Surrogate-model predictions

Task: estimate the ML-r2SCAN+rVV10 result for R-3m MoB2(10-14) on Pm-3m CuAu3(110).
Answer: work per unit area to separate the interface into two free surfaces 2.71 J/m²